compound & theory & remark & ideal work of separation [J m-2] \\
\hline
CuPd(110)/BeO(10−10) stack & ML-r²SCAN+rVV10 & this method failed a lab check & 0.88 \\
Rh(001)/MgO(001) stack & ML-r²SCAN+rVV10 & this method failed a lab check & 1.10 \\